In place of calculations or measurements, all entries below give a machine-learned model's estimate of what the named method would yield. Some random noise has been added.

When a defect pair in SnO2 (P42/mnm) with substitutional Ru on the Sn site next to a single Sb atom replacing O is treated with estimated HSE06, the complex binding energy (sum of the two neutral formation energies minus that of the neutral pair) is 1.5 eV.
Result for a single Zn interstitial with Cu substituting for Mg as its nearest neighbour in MgO, estimated HSE06 level, defect binding energy (pair and separate parts all uncharged, positive means bound): 6.63 eV.
In estimated HSE06, the defect-pair binding energy (all species neutral, positive for attraction) associated with a single Nb interstitial next to a single Sn atom replacing Ge in quartz-type GeO2 is 1.5 eV.
Using estimated HSE06, we find that the complex binding energy (sum of the two neutral formation energies minus that of the neutral pair) for Co at an interstitial site directly beside substitutional N on the O site in tetragonal SrTiO3 is 3.0 eV.
The binding energy (neutral pair relative to its separate neutral parts, positive if bound) obtained with estimated HSE06 for a single Ru interstitial adjacent to an interstitial Li atom in rutile TiO2 is about 0.12 eV.
The estimated HSE06 prediction for the pair binding strength (energy by which the neutral pair lies below its separate neutral constituents) of the nearest-neighbour pair of interstitial H and a single Cr atom replacing Zn in zinc-blende ZnS is 2.0 eV.
Our estimated HSE06 estimate of the defect binding energy (pair and separate parts all uncharged, positive means bound) for the 1NN complex of W occupying one La site with an empty La lattice site in La2O3 is 2.2 eV.
Our estimated HSE06 estimate of the binding energy (cost of moving the two defects far apart, all species neutral) for substitutional Y on the Ga site in the first coordination shell of a vacancy on the Ga sublattice in GaP is 1.2 eV.
The entry for a single O atom replacing Te in the first coordination shell of an interstitial Ta atom in zinc-blende CdTe records the estimated HSE06 binding energy (separated minus paired, all defects neutral) as 2.3 eV.
Turning to a pair of adjacent defects in bulk hexagonal BN comprising the Sc interstitial and the Nb_i defect, the estimated HSE06 neutral-state binding energy amounts to 2.5 eV.
In the case of the 1NN complex of a single P atom replacing O with Cr on the Zn sublattice in ZnO (P63mc), the neutral binding energy (referenced to the two isolated neutral defects, positive if pairing is favoured) from estimated HSE06 is 2.3 eV.
For a defect pair in litharge-type SnO with Fe at a site normally held by Sn next to Ge substituting for Sn (remark: all defects neutral), the defect-defect binding energy expected from estimated HSE06 is -0.14 eV.
For the first-neighbour pair formed by the O_i defect and a single Zn atom replacing Al in AlAs (F-43m), we find the estimated HSE06 binding energy (separated minus paired, all defects neutral) to be 0.59 eV.
The table lists the estimated HSE06 pair binding energy (energy of the isolated neutral defects minus that of the neutral pair) for Sc2O3 containing Ni at an interstitial site and an extra C atom between lattice sites as nearest neighbours as 3.73 eV.
